Surrogate-model predictions for possibly hypothetical materials (not simulated directly):

ML-r2SCAN meta-GGA run on Ca3Ta/HfO2 gate stack (remark: a learned potential made the glass) finished: unrelaxed interfacial separation energy per unit area = 2.95 J m⁻²
ML-r2SCAN meta-GGA run on crystalline TiTaN2/ZrO2 gate stack (remark: a learned potential made the glass) finished: unrelaxed interfacial separation energy per unit area = 2.34 J m⁻²
ML-r2SCAN meta-GGA run on Ba3W/SiO2 gate stack (remark: a learned potential made the glass) finished: unrelaxed interfacial separation energy per unit area = 2.87 J m⁻²
ML-r2SCAN meta-GGA run on Cu3Co/SiO2 gate stack (remark: a learned potential made the glass) finished: unrelaxed interfacial separation energy per unit area = 0.50 J m⁻²
ML-r2SCAN meta-GGA run on Zr3Mn/Al2O3 gate stack (remark: a learned potential made the glass) finished: unrelaxed interfacial separation energy per unit area = 3.48 J m⁻²
ML-r2SCAN meta-GGA run on crystalline Nb3AlN4/SiO2 gate stack (remark: a learned potential made the glass) finished: unrelaxed interfacial separation energy per unit area = 1.24 J m⁻²
ML-r2SCAN meta-GGA run on NiSi3/HfO2 gate stack (remark: a learned potential made the glass) finished: unrelaxed interfacial separation energy per unit area = 1.93 J m⁻²
ML-r2SCAN meta-GGA run on TaPt on amorphous HfSiO4 (remark: a learned potential made the glass) finished: unrelaxed interfacial separation energy per unit area = 1.63 J m⁻²
ML-r2SCAN meta-GGA run on Zr3Ti/ZrO2 gate stack (remark: a learned potential made the glass) finished: unrelaxed interfacial separation energy per unit area = 4.36 J m⁻²
ML-r2SCAN meta-GGA run on crystalline HfMoN2/Al2O3 gate stack, interfacial oxygen 4.5 nm⁻² (remark: a learned potential made the glass) finished: unrelaxed interfacial separation energy per unit area = 4.24 J m⁻²
ML-r2SCAN meta-GGA run on Ru3Mg on amorphous HfO2 with 4.5 O/nm² between them (remark: a learned potential made the glass) finished: unrelaxed interfacial separation energy per unit area = 3.47 J m⁻²
ML-r2SCAN meta-GGA run on Lu3Hf on amorphous Al2O3 (remark: a learned potential made the glass) finished: unrelaxed interfacial separation energy per unit area = 4.26 J m⁻²
ML-r2SCAN meta-GGA run on Ba3Hf/ZrO2 gate stack (remark: a learned potential made the glass) finished: unrelaxed interfacial separation energy per unit area = 3.09 J m⁻²
ML-r2SCAN meta-GGA run on NiSi3/SiO2 gate stack (remark: a learned potential made the glass) finished: unrelaxed interfacial separation energy per unit area = 0.60 J m⁻²
ML-r2SCAN meta-GGA run on TiBi/ZrO2 gate stack (remark: a learned potential made the glass) finished: unrelaxed interfacial separation energy per unit area = 1.40 J m⁻²
ML-r2SCAN meta-GGA run on HfCa/HfO2 gate stack (remark: a learned potential made the glass) finished: unrelaxed interfacial separation energy per unit area = 2.96 J m⁻²
ML-r2SCAN meta-GGA run on NiSi/ZrO2 gate stack (remark: a learned potential made the glass) finished: unrelaxed interfacial separation energy per unit area = 1.57 J m⁻²
ML-r2SCAN meta-GGA run on TiY/Al2O3 gate stack (remark: a learned potential made the glass) finished: unrelaxed interfacial separation energy per unit area = 3.85 J m⁻²
ML-r2SCAN meta-GGA run on TlAg on amorphous ZrO2 (remark: a learned potential made the glass) finished: unrelaxed interfacial separation energy per unit area = 0.30 J m⁻²
ML-r2SCAN meta-GGA run on RuSr/Al2O3 gate stack (remark: a learned potential made the glass) finished: unrelaxed interfacial separation energy per unit area = 1.98 J m⁻²
ML-r2SCAN meta-GGA run on crystalline Ti3ZrN4 on amorphous HfO2 with 4.5 O/nm² between them (remark: a learned potential made the glass) finished: unrelaxed interfacial separation energy per unit area = 4.59 J m⁻²
ML-r2SCAN meta-GGA run on largely disordered Zr3Tc/ZrO2 gate stack (remark: a learned potential made the glass) finished: unrelaxed interfacial separation energy per unit area = 4.31 J m⁻²
ML-r2SCAN meta-GGA run on crystalline W3YC4 on amorphous HfO2 (remark: a learned potential made the glass) finished: unrelaxed interfacial separation energy per unit area = 2.24 J m⁻²
ML-r2SCAN meta-GGA run on Zr3Al/Al2O3 gate stack, interfacial oxygen 4.5 nm⁻² (remark: a learned potential made the glass) finished: unrelaxed interfacial separation energy per unit area = 2.76 J m⁻²
ML-r2SCAN meta-GGA run on crystalline Al3W on amorphous Al2O3 (remark: a learned potential made the glass) finished: unrelaxed interfacial separation energy per unit area = 1.75 J m⁻²
ML-r2SCAN meta-GGA run on crystalline Pb3Pt on amorphous Al2O3 with 2 O/nm² between them (remark: a learned potential made the glass) finished: unrelaxed interfacial separation energy per unit area = 1.19 J m⁻²
ML-r2SCAN meta-GGA run on Ca3V/HfO2 gate stack, interfacial oxygen 7 nm⁻² (remark: a learned potential made the glass) finished: unrelaxed interfacial separation energy per unit area = 3.05 J m⁻²
ML-r2SCAN meta-GGA run on largely disordered IrOs/HfO2 gate stack, interfacial oxygen 4.5 nm⁻² (remark: a learned potential made the glass) finished: unrelaxed interfacial separation energy per unit area = 1.96 J m⁻²
ML-r2SCAN meta-GGA run on Ni3Tl/SiO2 gate stack (remark: a learned potential made the glass) finished: unrelaxed interfacial separation energy per unit area = 0.12 J m⁻²
ML-r2SCAN meta-GGA run on Ga3Pt on amorphous HfO2 (remark: a learned potential made the glass) finished: unrelaxed interfacial separation energy per unit area = 0.94 J m⁻²
ML-r2SCAN meta-GGA run on Os3Ta/SiO2 gate stack (remark: a learned potential made the glass) finished: unrelaxed interfacial separation energy per unit area = 1.37 J m⁻²
ML-r2SCAN meta-GGA run on largely disordered BeIr/ZrO2 gate stack (remark: a learned potential made the glass) finished: unrelaxed interfacial separation energy per unit area = 3.24 J m⁻²